Estimates from a network trained on simulations for real and hypothetical materials (not simulated directly):

Compound; Symmetry; Method; Abbe number
TaGaF6; P312, no. 149; ML-r2SCAN shifted to the HSE06 gap; 32.1
C8H8N2O4S2; P21/c; ML-r2SCAN+rVV10 shifted to the HSE06 gap; 18.2
CrLiCs2Br6; P-3m1, no. 164; ML-r2SCAN+U+rVV10 shifted to the HSE06 gap; 17.0
W3In2Ca6N12; Fd-3m, no. 227; ML-r2SCAN shifted to the HSE06 gap; 14.6
Bi14TeO24; P1, no. 1; ML-r2SCAN shifted to the HSE06 gap; 18.1
GaH5C6OCl2; P-1; ML-r2SCAN+rVV10 shifted to the HSE06 gap; 28.0
MgSrNa2Br6; R3, no. 146; ML-r2SCAN+U+rVV10 shifted to the HSE06 gap; 34.4
Al2Cd3Ge3S12; Ia-3d, no. 230; ML-r2SCAN shifted to the HSE06 gap; 13.8
VGa3O7; Cmcm, no. 63; ML-r2SCAN shifted to the HSE06 gap; 13.3
Ga2CO3Cl2; P4/mbm, no. 127; ML-r2SCAN shifted to the HSE06 gap; 39.9
In2TeO6; P42/mnm, no. 136; ML-r2SCAN shifted to the HSE06 gap; 26.8
S32H22Cl2N2O4Pd; P-1, no. 2; ML-r2SCAN+rVV10 shifted to the HSE06 gap; 12.1
C9H11Sb3Co3Ni2; P-1; ML-r2SCAN+rVV10 shifted to the HSE06 gap; 8.9
FeNi2AsO6; R3, no. 146; ML-r2SCAN+U shifted to the HSE06 gap; 14.0
CrAlU2N6; R3, no. 146; ML-r2SCAN+U shifted to the HSE06 gap; 7.9
TeP2O8; P-3m1, no. 164; ML-r2SCAN+rVV10 shifted to the HSE06 gap; 19.1
Ba3Sc2TeO9; P63mc; ML-r2SCAN shifted to the HSE06 gap; 42.1
GeC; P63mc, no. 186; ML-r2SCAN+rVV10 with independent particles and HSE06's gap; 21.8
B5H6ClN3O; Pnma; ML-r2SCAN+rVV10 shifted to the HSE06 gap; 48.3
FeCsSe2; C2/c, no. 15; ML-r2SCAN+rVV10 shifted to the HSE06 gap; 5.73
Ga2Nd3S4O2F3; P-1, no. 2; ML-r2SCAN+U shifted to the HSE06 gap; 20.8
Lu3Sr4F17; P1, no. 1; ML-r2SCAN shifted to the HSE06 gap; 109
FeBr4; P42/mnm, no. 136; ML-r2SCAN+U+rVV10 shifted to the HSE06 gap; 5.20
Sc2SrSiO6; P212121, no. 19; ML-r2SCAN shifted to the HSE06 gap; 49.4
Cu8PbSr7O16; I4/mmm, no. 139; ML-r2SCAN+U shifted to the HSE06 gap; 5.95
ZnGd2O4; Pnma, no. 62; ML-r2SCAN shifted to the HSE06 gap; 38.1
RbLiCrO4; Pna21; ML-r2SCAN shifted to the HSE06 gap; 19.0
Rb2CaThSe4; P2/m; ML-r2SCAN+rVV10 shifted to the HSE06 gap; 12.4
CdTl2K2F6; C2/m, no. 12; ML-r2SCAN shifted to the HSE06 gap; 28.5
PdCdRbF5; Imma, no. 74; ML-r2SCAN shifted to the HSE06 gap; 39.2
Pb7YRb3Cl2F18; Cc, no. 9; ML-r2SCAN shifted to the HSE06 gap; 33.8
KVS5Ta; P212121, no. 19; ML-r2SCAN+U shifted to the HSE06 gap; 6.6